Output of a DFT surrogate (not calculations)

At the ML-r2SCAN level, triclinic Sr4Al2O6(O2) (P1, triclinic) shows an E_form of -2.93 eV per atom.
According to ML-r2SCANh, orthorhombic Pr2TiO5 (Pnma, orthorhombic) has a static k value of 16.9.
At the ML-r2SCAN+rVV10 with HSE06 band edges level, P4/ncc Sr3SiO5(100) on Pnma SnSe(100), fit 2 shows a valence band offset (Sr3SiO5 relative to SnSe) of -1.63 eV.
At the ML model of a dielectric-dependent hybrid+SOC level, a BaSnO3/PbZr0.25Ti0.75O3 heterostructure, strained to BiScO3 (001) (remark: this method failed a lab check) shows a conduction band offset (PbZr0.25Ti0.75O3 relative to BaSnO3) of 0.46 eV.